Output of a DFT surrogate for known or invented materials.

β-(AlxGa1−x)2O3 (x = 0.25)/β-Al1.25In0.25Ga0.5O3 heterostructure grown on β-Al0.75Ga1.25O3(001) by an ML model of a dielectric-dependent hybrid + spin-orbit coupling (remark: this method failed a lab check) → electron barrier from the first layer into the second 0.24 eV
β-AlxIn1−xGaO3 (x = 0.75)/β-(AlxGa1−x)2O3 (x = 0.25) heterostructure grown on β-Al1.25Ga0.75O3(001) by an ML model of a dielectric-dependent hybrid + spin-orbit coupling (remark: this method failed a lab check) → hole barrier from the first layer into the second 0.02 eV
Ni(001) on ZrSi(210) (FeB structure) by ML-r²SCAN+rVV10 (remark: this method failed a lab check) → work of separation 4.08 J/m²
NaLi3GeO4 [I41/a], Li on Ge's site by ML-r²SCAN with HSE06 band edges (remark: further charges may be stable) → transition level above valence band (+1/0) 1.52 eV
CuInSb2S5 [Cmc21] by ML-DFT (r2SCAN) → mean lattice thermal conductivity with one isotope of each element at 300 K by the Boltzmann equation in r2SCAN 1.26 W/(m K)
a-SiO2/a-HfO2 (oxide layer: 75% Ta + 25% La) by ML-DFT (r2SCAN) (remark: a learned potential made the glass; this method failed a lab check; the HfO2 is largely crystalline) → threshold shift -0.264 V
Ti3Ga on O-terminated diamond(001) by ML-DFT (r2SCAN) → interface energy -5.71 J/m²
Ba3Sn2 [P43212], Ga on Sn's site by ML-DD-RSH-CAM (remark: further charges may be stable) → transition level above valence band (+1/0) 0.17 eV
SrHfxSn1−xO3 (x = 0.25)/PbHfO3 heterostructure grown on BaZr0.25Ti0.75O3(001) by an ML model of a dielectric-dependent hybrid + spin-orbit coupling (remark: this method failed a lab check) → hole barrier from the first layer into the second -1.39 eV
Pt3Sn on Ge(001) by ML-r²SCAN with HSE06 band edges (remark: this method failed a lab check) → electron barrier 0.66 eV
bilayer of TiSnS4 by ML-r²SCAN+rVV10 (remark: this method failed a lab check) → work of separation 0.278 J/m²
Y3MoN4 [Pm-3m], (100) surface by an ML model of the study of adsorption in HSE06+D4 (starting from r²SCAN's structures) → adsorption energy of O by HSE06+D4 -1.22 eV
InLiRbF5 [C2/c] by ML-hybrid DFT (HSE06) → estimated band gap 7.22 eV
SrY2Se2S2 [Pnma] by ML-r²SCAN+rVV10 → formation energy -2.40 eV per atom
amorphous Si67Sr26Sc7 oxynitride with 32% N by ML-DFT (r2SCAN) (remark: a learned potential made the glass) → formation energy -2.46 eV/atom
InxAl1−xSb (x = 0.1875)/AlxGa1−xSb (x = 0.875) heterostructure grown on InAs0.8125Sb0.1875(001) by ML-HSE06 + spin-orbit coupling (remark: this method failed a lab check) → hole barrier from the first layer into the second 0.06 eV